# Neural-network predictions for real and hypothetical materials (not calculations)

[ML-r²SCAN] tetragonal La2TaZnInPt11 in P4/mmm: bulk modulus = 184 GPa
[ML-r²SCAN] Hf7Zr8WO32 in I-42m: bulk modulus = 212 GPa
[ML-r²SCAN] MgHg4Au in Cmmm: bulk modulus = 52 GPa
[ML-r²SCAN] monoclinic AgWO2(PO4) in P21/c: bulk modulus = 63 GPa